Al0.55La0.45N; ML-estimated fusion temperature; 2083 K